Estimated by a model fitted to DFT

cubic CoSi2(110)/antifluorite Rh2P(111) was studied in ML-estimated r2SCAN+rVV10, where its work of separation W_sep equals 3.06 J m⁻².
δ-ZnCl2(100)/cubic BeSe(111)A was studied in ML-estimated r2SCAN+rVV10, where its work of separation W_sep equals 1.32 J m⁻².
Within ML-estimated r2SCAN+rVV10, Fm-3m LuS(100) on Im-3m Ir3Ge7(100) is found to have a work of separation W_sep of 2.02 J m⁻².
Fm-3m Fe3Al(111) on P63/mmc YSF(0001) was studied in ML-estimated r2SCAN+rVV10 (remark: this method failed a lab check: work of separation), where its work of separation W_sep equals 1.25 J m⁻².
P63/mcm Zr5Al3C(10-10) on P42/mnm MnF2(100) was studied in ML-estimated r2SCAN+rVV10 (remark: this method failed a lab check: work of separation), where its work of separation W_sep equals 2.15 J m⁻².
Within ML-estimated r2SCAN+rVV10, TiN(001) bonded to LaOBr(001) (matlockite structure) (remark: this method failed a lab check: a work of adhesion's change between two substrates) is found to have a work of separation W_sep of 0.43 J m⁻².
cubic YPt3(110)/antifluorite Ir2P(110) was studied in ML-estimated r2SCAN+rVV10, where its work of separation W_sep equals 4.37 J m⁻².
TiN(001) bonded to Sn-terminated Ti2SnC(0001) (211 MAX structure) was studied in ML-estimated r2SCAN+rVV10 (remark: this method has passed no lab check, and failed one on pairs that react), where its work of separation W_sep equals 1.52 J m⁻².
orthorhombic PdSi(011)/hexagonal BaAgP(10-10) was studied in ML-estimated r2SCAN+rVV10 (remark: this method failed a lab check: work of separation), where its work of separation W_sep equals 1.23 J m⁻².
Within ML-estimated r2SCAN+rVV10, orthorhombic CrB(111)/tetragonal ZrH2(101) is found to have a work of separation W_sep of 2.86 J m⁻².
Fm-3m AcH2(111) on R-3c Zr3O(0001) was studied in ML-estimated r2SCAN+rVV10, where its work of separation W_sep equals 1.92 J m⁻².
Within ML-estimated r2SCAN+rVV10, P4/mmm CoPt(101) on P63/mmc K3Bi(0001) (remark: this method failed a lab check: work of separation) is found to have a work of separation W_sep of 1.1 J m⁻².
hexagonal Re(0001)/C15 ScNi2(100) was studied in ML-estimated r2SCAN+rVV10, where its work of separation W_sep equals 4.37 J m⁻².
Within ML-estimated r2SCAN+rVV10, Pm-3n V3Sb(111) on Pmn21 WTe2(001) is found to have a work of separation W_sep of 1.85 J m⁻².
trigonal La2O2S(01-11)/rhombohedral RbTbSe2(10-11) was studied in ML-estimated r2SCAN+rVV10, where its work of separation W_sep equals 0.75 J m⁻².
Within ML-estimated r2SCAN+rVV10, rhombohedral Cs2O(0001)/ferroelectric orthorhombic ZrO2(100) is found to have a work of separation W_sep of 0.48 J m⁻².